Estimates, from a fitted model

Columns: ML-estimated formation enthalpy [eV/at.]; ML-estimated linear thermal expansion coefficient [10⁻⁶/K]; ML-estimated shear modulus [GPa]; ML-estimated atomic volume [Å³]; ML-estimated thermal conductivity k [W/(m K)]
V4CoO11 -2.2 9.6 38.0 12.68 2.41